# Learned estimates of DFT results (not first-principles results)

compound  symmetry  method  electron-phonon resistivity at 300 K [μΩ cm]
tetragonal V2NbB2  P4/mbm, No. 127  ML-PBEsol with spin–orbit coupling  10.9
NbWMo4  C2/m  ML-DFT-r2SCAN  5.1